Estimates for ideal, clean interfaces

a Ti3SiC2(0001)/MgBe2N2(0001) stack was studied in ML-predicted r²SCAN+rVV10 (remark: this method failed a lab check: work of separation), where its interface separation energy equals 3.36 J m⁻².
Within ML-predicted r²SCAN+rVV10, a Na(100)/TiAl(001) stack is found to have an interface separation energy of 1.06 J m⁻².
Within ML-predicted r²SCAN+rVV10, a Si(110)/cubic C(111) stack is found to have an interface separation energy of 4.79 J m⁻².
a hexagonal NbN(10-10)/SrSn(111) stack was studied in ML-predicted r²SCAN+rVV10, where its interface separation energy equals 1.41 J m⁻².
Within ML-predicted r²SCAN+rVV10, a hexagonal C(0001)/FeNi(001) stack is found to have an interface separation energy of 0.92 J m⁻².
Within ML-predicted r²SCAN+rVV10, a LiRhO2(10-14)/KDyS2(10-14) stack is found to have an interface separation energy of 1.14 J m⁻².
R-3m KYS2(10-14) on R-3m NaHF2(01-12) was studied in ML-predicted r²SCAN+rVV10, where its interface separation energy equals 0.41 J m⁻².
Fm-3m Rh(110) on Fm-3m Au(111) was studied in ML-predicted r²SCAN+rVV10, where its interface separation energy equals 3.1 J m⁻².
Within ML-predicted r²SCAN+rVV10, I4/mcm CuAl2(110) on R-3m Sb(0001) is found to have an interface separation energy of 0.85 J m⁻².
a Mg4Nb2O9(0001)/Ba5Nb4O15(0001) stack was studied in ML-predicted r²SCAN+rVV10, where its interface separation energy equals 1.53 J m⁻².
P-6m2 WN(10-10) on C2221 BaNb2O6(021) was studied in ML-predicted r²SCAN+rVV10 (remark: this method failed a lab check: work of separation), where its interface separation energy equals 0.38 J m⁻².
Within ML-predicted r²SCAN+rVV10, a LaZn5(10-10)/Hf2Ge(211) stack is found to have an interface separation energy of 2.83 J m⁻².